Machine-learning estimates (not simulated directly).

We ran ML-HSE06 on PbBi2CdO6 [No. 146] and found that its estimated band gap is 3.1 eV.

We ran ML-HSE06 on Na3Ag3Bi2 [No. 68] and found that its estimated band gap is 0.4 eV.

We ran ML-HSE06 on Y2S5 [No. 60] and found that its estimated band gap is 2.0 eV.

We ran ML-HSE06 on Ba3Co3(TeO6)(PO4)2 [No. 9] and found that its estimated band gap is 3.8 eV.